Machine-learning estimates, not calculations

Calculations on Te on the Ge site beside Te at a Ge site in germanium with ML-estimated HSE06 yield a binding energy at E_F = the valence band's top of -1.63 eV. Calculations on substitutional Zn on the Zr sublattice next to interstitial C in baddeleyite (ZrO2) with ML-HSE06 (remark: shallow levels aren't counted) yield a transition level above valence band (-1/-2) of 3.72 eV. With ML-predicted HSE06, we obtain for the As_O-Cu_i complex in theta-Al2O3 a reaction energy gain for As_O(+1) + Cu_i(+2) → As_O–Cu_i(+3) of -0.24 eV. With surrogate HSE06, we obtain for substitutional Zr on the Mg sublattice next to a Cu interstitial in rock-salt MgO (remark: shallow levels aren't counted) a +3/+2 charge-state transition energy above the VBM of 4.2 eV. Calculations on an iron atom occupying a gallium site beside a silver atom occupying a gallium site in wurtzite GaN with estimated HSE06 (remark: shallow levels aren't counted) yield a +1/0 ionization level above the VBM of 0.2 eV. With surrogate HSE06, we obtain for substitutional yttrium on the indium sublattice paired with a zinc atom occupying a gallium site in InGaZnO4 in P2/m (an ordered alloy) a fixed-charge binding energy for Y_In(0) + Zn_Ga(+1) → Y_In–Zn_Ga(+1) of 0.12 eV. Calculations on Ga on B's site next to Zn on B's site in cubic BN with ML-HSE06 (remark: shallow levels aren't counted) yield a 0/-1 charge-state transition energy above the VBM of 1.2 eV. With estimated HSE06, we obtain for one P atom in place of a host O atom directly beside Be on the Si sublattice in α-quartz SiO2 a charge-conserving binding energy for Be_Si(-1) + P_O(0) → Be_Si–P_O(-1) of 3.42 eV. Calculations on the Re_Sc-V_O complex in bixbyite Sc2O3 with ML-predicted HSE06 yield a fixed-charge binding energy for Re_Sc(0) + v_O(0) → Re_Sc–v_O(0) of 1.01 eV. Calculations on S substituting for O paired with the As-on-Hf substitution at nearest-neighbour distance in m-HfO2 with estimated HSE06 (remark: shallow levels aren't counted) yield a transition level for -1/-3 relative to the VBM of 4.78 eV. With ML-estimated HSE06, we obtain for Sc in place of one Ti atom next to a Fe atom at an interstitial site in tetragonal SrTiO3 in I4/mcm a pair binding energy (Sc_Ti(-1) + Fe_i(+1) → Sc_Ti–Fe_i(0)) of 0.04 eV. With surrogate HSE06 hybrid DFT, we obtain for vanadium in an interstitial position paired with O-site C in rutile SnO₂ in P4₂/mnm (remark: shallow levels aren't counted) a transition level (+5/+3) above Ev of 1.31 eV. Calculations on the 1NN complex of the As-on-Ga substitution with interstitial Cl in zinc-blende GaAs with ML-HSE06 yield a binding energy of the 0 complex of 0.89 eV. With ML-predicted HSE06, we obtain for a complex of a C atom occupying a Te site and N substituting for Te in zinc-blende CdTe in F-43m (remark: shallow levels aren't counted) an energy of the -1/-3 transition above the valence band top of 0.76 eV. Calculations on one S atom in place of a host N atom paired with Y at a site normally held by Al at nearest-neighbour distance in wurtzite AlN with ML-estimated HSE06 (remark: shallow levels aren't counted) yield a position of the 0/-1 level above the VBM of 5.6 eV. With surrogate HSE06, we obtain for Ge migration by the interstitial mechanism in In2O3 in Ia-3 (bixbyite, charge +2) a migration barrier of 1.17 eV.